Estimated by a model fitted to DFT

| formula | theory | remark | work of separation [J/m²] |
|---|---|---|---|
| LiZnN(110)/polar orthorhombic ZrO<sub>2</sub>(100) | ML-estimated r2SCAN+rVV10 | - | 1.3 |
| TaB(111)/HoRh(110) | ML-estimated r2SCAN+rVV10 | - | 3.6 |
| Ag(001) in contact with Mg-terminated MgB<sub>2</sub>(0001) | ML-estimated r2SCAN+rVV10 | this method has passed no lab check, and failed one on pairs that react | 2.3 |
| SrGa<sub>4</sub>(101)/Sr<sub>2</sub>Ge(010) | ML-estimated r2SCAN+rVV10 | this method failed a lab check: work of separation | 1.7 |
| P4/mbm Mo3B2(110) on Pm-3n V3Sb(110) | ML-estimated r2SCAN+rVV10 | - | 6.4 |
| Cd(0001) in contact with rutile-structured SiO<sub>2</sub>(100) | ML-estimated r2SCAN+rVV10 | this method failed a lab check: a work of adhesion's change between two substrates | 0.4 |
| Zn(0001)/BaSiN<sub>2</sub>(010) | ML-estimated r2SCAN+rVV10 | this method failed a lab check: work of separation | 0.5 |
| P63/mmc Sr(10-10) on Pm-3m FeCo(110) | ML-estimated r2SCAN+rVV10 | - | 2.3 |
| Pm-3m NdCd(110) on P31c Si3N4(10-10) | ML-estimated r2SCAN+rVV10 | this method failed a lab check: work of separation | 2.8 |
| BaPd(111)/Pd<sub>3</sub>S(110) | ML-estimated r2SCAN+rVV10 | - | 2.4 |
| cubic HfO<sub>2</sub>(111)/4H SiC(0001)B | ML-estimated r2SCAN+rVV10 | - | 2.2 |
| P6222 NbSi2(10-11) on C2/m Ta2Te3(20-1) | ML-estimated r2SCAN+rVV10 | - | 0.8 |
| Pd(001) in contact with LiCl(110) | ML-estimated r2SCAN+rVV10 | this method failed a lab check: a work of adhesion's change between two substrates | 0.8 |
| ZrW<sub>2</sub>(111)/NaI(100) | ML-estimated r2SCAN+rVV10 | this method failed a lab check: work of separation | 0.8 |
| film of cubic Cs2PbCl6 (100) on tetragonal K2PtCl4 (001) | ML-estimated r2SCAN+rVV10 | - | 0.5 |
| NiCl<sub>2</sub>(0001)/Ba<sub>3</sub>MgNb<sub>2</sub>O<sub>9</sub>(0001) | ML-estimated r2SCAN+rVV10 | - | 0.4 |
| MgPd(110)/rhombohedral InSe(0001) | ML-estimated r2SCAN+rVV10 | this method failed a lab check: work of separation | 0.7 |
| P63/mmc Ti2AlC(0001) on P213 PdGa(100) | ML-estimated r2SCAN+rVV10 | - | 3.7 |
| AlInAs<sub>2</sub>(100) [zincblende (110)]/Pr<sub>2</sub>O<sub>2</sub>Te(103) | ML-estimated r2SCAN+rVV10 | - | 0.9 |
| VB(010)/BaNbO<sub>3</sub>(111) | ML-estimated r2SCAN+rVV10 | - | 3.1 |
| Pm-3m ZrIr3(111) on I4/mcm Hf2Ge(112) | ML-estimated r2SCAN+rVV10 | - | 4.5 |
| MgPd(110)/Mo<sub>3</sub>B<sub>2</sub>(110) | ML-estimated r2SCAN+rVV10 | - | 3.8 |
| Ni(111)/Pt<sub>2</sub>Si(112) | ML-estimated r2SCAN+rVV10 | - | 3.8 |
| cubic PbTiO<sub>3</sub>(110)/orthorhombic CaSnO<sub>3</sub>(010) | ML-estimated r2SCAN+rVV10 | - | 1.7 |